Approximate values from a learned model for known or invented materials (not first-principles results).

- Eu$_{5}$Ca$_{2}$V$_{3}$N$_{2}$ (space group Cmmm): ML-DFT (r2SCAN) B/G 1.78
- BeY$_{2}$Se$_{4}$ (space group I$\bar{4}$2d): ML-r2SCAN+rVV10 B/G 1.97
- Mn$_{3}$NiO$_{4}$ (space group I$\bar{4}$2m): ML-DFT (r2SCAN) B/G 4.76
- Sr$_{2}$Ru$_{2}$InSi (space group P4mm): ML-DFT (r2SCAN) B/G 1.52